Estimates, from a fitted model

Columns: ML-estimated hardness [gigapascals]; ML-estimated tensile modulus [GPa]; ML-estimated formation energy [eV/atom]; ML-estimated rigidity [GPa]
HoN$_{6}$, 2.44 56 -0.02 22
AlSbAg, 1.88 59 -0.12 22
Mn$_{2}$Al$_{16}$V, 4.11 158 -0.14 61
V$_{7}$Ni$_{10}$, 3.94 217 -0.15 80
BaYCa$_{3}$GaO$_{7}$, 7.3 149 -3.19 59
MgCuS$_{2}$, 2.04 58 -0.92 22
Eu$_{0.94}$Ca$_{0.06}$LaAgS$_{3}$, 1.89 72 -1.91 28
CeReRhSi$_{3}$, 9.6 194 -0.75 73
Nb$_{3}$NiAl$_{2}$Si, 12.8 288 -0.59 110
WO [No. 225], 13.6 310 -1.02 120
Zr$_{2}$Ge, 9.5 214 -0.84 80
FeB-type ZrGe, 8.1 193 -0.92 75
AuAs$_{4}$, 3.41 71 0.01 28
Cs$_{9}$O$_{2}$ [No. 11], 0.368 4.03 -0.62 1.6
GaRuS [No. 14], 7.2 189 -0.62 76
Al$_{0.9}$Ga$_{0.1}$Sb$_{0.2}$As$_{0.8}$, 5.3 95 -0.49 39